Estimates, from a fitted model

# ML-estimated refractive index n; ML-estimated volume per atom V₀ [Å³]
Na2Pb2C3O6F3 = 1.78 13.13
MgSiSb2 = 3.45 29.2
BeH6S4O16 = 1.50 11.35
H2AgI3 = 2.04 29.4
CdH12Br4N2O2 = 1.69 13.09
Li4(OAg)3Br = 2.01 14.50
Sr2Ge5CdN6 = 2.55 15.62
NaMn3P2Ta3O17 = 1.92 12.61
Ba0.31Sr0.31Ca0.266Cd0.114F2 = 1.47 15.74
Mn0.98Fe0.01Sn0.873Ge0.097Sc0.04B2O6 = 1.83 10.01
europium titanium oxide (EuTi5O11) = 2.36 11.25
NaGaSe2 = 2.37 24.2
indium scandium oxide (In1.8Sc0.2O3) = 2.07 12.73
yttrium zirconium fluoride (YZrF7) = 1.45 14.99
Nd1.2Pb2.6Sn0.1RuS7.31 = 3.35 23.1
GeC = 2.77 11.92
K2CdBiBrO3 = 1.93 21.3
Hg3Cl4S = 2.03 26.5
DySeClS4 = 2.30 25.3
SCl4 (No. 15) = 1.93 28.0
RbAg(SrN)2 = 2.46 23.7
CeAs2IO9 = 1.82 14.78
NH4ZnF3 = 1.46 8.72
CdPH4Cl3 = 1.76 17.48